At the ML-r2SCAN level, YbVO4 (space group I41/amd) (at 300 K) shows a median lifetime (heat carriers) of 8.8 ps.
At the ML-r2SCAN level, cubic BrLi4O12P3Sr3 (space group P-43n) (temperature: 300 K) shows a median lifetime (heat carriers) of 7.7 ps.
At the ML-r2SCAN level, tetragonal HgRb2SnTe4 (space group I-42m) (temperature: 300 K) shows a median lifetime (heat carriers) of 10.5 ps.
At the ML-r2SCAN+rVV10 level, rhombohedral Al4HgP4Te (space group R3m) (temperature: 300 K) shows a median lifetime (heat carriers) of 5.8 ps.